Estimates for ideal, clean interfaces

formula	method	remark	work of separation W_sep [J/m^2]
Ru(0001) on top of NiSi(011) (MnP type)	ML-estimated r2SCAN+rVV10	this method has passed no lab check, and failed one on pairs that react	4.37
Im-3m Nb(110) on I4/mcm CoSn2(110)	ML-estimated r2SCAN+rVV10	-	3.03
Fd-3m ScNi2(111) on I4/mmm In(101)	ML-estimated r2SCAN+rVV10	-	2.67
film of BiO2(111) on Cs2TeBr6(111)	ML-estimated r2SCAN+rVV10	-	0.33
P63/mmc Tm(10-10) on C2/c LuNbO4(010)	ML-estimated r2SCAN+rVV10	this method failed a lab check: work of separation	1.8
film of SrNbO3(010) on Co2FeAl(100)	ML-estimated r2SCAN+rVV10	-	4.1
Re(0001) on top of LaAlO3(10−10) (rhombohedral perovskite type)	ML-estimated r2SCAN+rVV10	this method failed a lab check: a work of adhesion's change between two substrates	1.2
film of HfH2(112) on ZnF2(100)	ML-estimated r2SCAN+rVV10	this method failed a lab check: work of separation	1.86
film of Ti3Al(10-10) on hexagonal MoS2(0001)	ML-estimated r2SCAN+rVV10	this method failed a lab check: work of separation	1.95
film of tetragonal MoO2(100) on Ca2ZnN2(001)	ML-estimated r2SCAN+rVV10	this method failed a lab check: work of separation	1.06
film of Ti3InN(111) on Cr3C(010)	ML-estimated r2SCAN+rVV10	-	5
film of TbHg(100) on As2Te3(201)	ML-estimated r2SCAN+rVV10	this method failed a lab check: work of separation	2.85
film of PrHg(111) on Mn2Au(110)	ML-estimated r2SCAN+rVV10	-	2.13
film of V3S(100) on CdTe(110)	ML-estimated r2SCAN+rVV10	this method failed a lab check: work of separation	1.42
film of ScPd3(110) on CuInO2(11-20)	ML-estimated r2SCAN+rVV10	this method failed a lab check: work of separation	2.88
film of NdMg2(100) on RuAl(110)	ML-estimated r2SCAN+rVV10	-	3
film of ErAs(100) on Ta2B(001)	ML-estimated r2SCAN+rVV10	-	3.04
film of Pd7Se4(010) on Mo2B(101)	ML-estimated r2SCAN+rVV10	-	3.77
Tl(0001) on top of B-ended NbB2(0001) (aluminium diboride type)	ML-estimated r2SCAN+rVV10	this method has passed no lab check, and failed one on pairs that react	1.52
Sr(111) on top of LaAlO3(10−14) (rhombohedral perovskite type)	ML-estimated r2SCAN+rVV10	this method failed a lab check: a work of adhesion's change between two substrates	1
film of Ta2B(001) on InP(100)	ML-estimated r2SCAN+rVV10	this method failed a lab check: work of separation	3.65
Pm-3m MgAg(100) on P63/mmc Pt2Si3(0001)	ML-estimated r2SCAN+rVV10	-	2.53
P6/mmm LaCu2(0001) on P63/mmc Ti3Al(10-10)	ML-estimated r2SCAN+rVV10	-	3.43
film of YB6(110) on ZrOS(110)	ML-estimated r2SCAN+rVV10	this method failed a lab check: work of separation	1.6